compound	space group	theory	plasma frequency [eV]
Pd2IrGa	P4/mbm	ML-DFT (r2SCAN)	4.42